About these data: all values are estimated by a machine-learned model of the named method and are neither calculated nor measured. Some random noise has been added.

For the pair binding strength (energy by which the neutral pair lies below its separate neutral constituents) of Co at an interstitial site directly beside a vacancy on the Zn sublattice in crystalline InGaZnO4, with Ga and Zn ordered in rows, surrogate HSE06 yields about 6.4 eV.
For reference, the surrogate HSE06 pair binding strength (energy by which the neutral pair lies below its separate neutral constituents) for a defect pair in hafnon, HfSiO4 with Br on the O sublattice next to the F_i defect is about 4.5 eV.
We consider Cl substituting for S in the first coordination shell of a single F atom replacing S in ZnS (F-43m), for which the surrogate HSE06 pair dissociation energy (energy needed to split the neutral pair into isolated neutral defects) is 0.7 eV.
The short answer is that the surrogate HSE06 binding energy for the first-neighbour pair formed by P on the As sublattice and Hf at a site normally held by Al in zinc-blende AlAs (remark: all defects neutral) is about 0.4 eV.
According to surrogate HSE06, the binding energy (cost of moving the two defects far apart, all species neutral) for a pair of adjacent defects in wurtzite GaN comprising Sb on the N sublattice and one P atom in place of a host Ga atom equals 0.7 eV.
The surrogate HSE06 functional places the pair binding energy (neutral charge states, negative if unbound) for a single Au atom replacing Zn as a nearest neighbour of a single Zn vacancy in wurtzite ZnO at about 0.4 eV.
Density functional theory with surrogate HSE06 puts the defect binding energy (pair and separate parts all uncharged, positive means bound) for a single Mo interstitial and a single Zn interstitial in adjacent positions in the InGaAs2 lattice at 1.0 eV.
For a pair of adjacent defects in β-Si3N4 comprising a single O interstitial and a single Al interstitial, we find the surrogate HSE06 binding energy (neutral pair relative to its separate neutral parts, positive if bound) to be 6.15 eV.
The predicted neutral-pair binding energy for a defect pair in Al2O3 (R-3c) with a single C interstitial next to a single Au interstitial, using surrogate HSE06, is 1.8 eV.
For a system consisting of the Si-on-Ga substitution with one Cl atom in an interstitial position as its nearest neighbour in GaAs (F-43m), the surrogate HSE06 binding energy (energy released when two neutral defects form a neutral pair) is 0.1 eV.
Q: What is the surrogate HSE06 pair binding energy for an extra Ta atom between lattice sites in the first coordination shell of the F interstitial in GaN (remark: all defects neutral)? A: 4.1 eV.
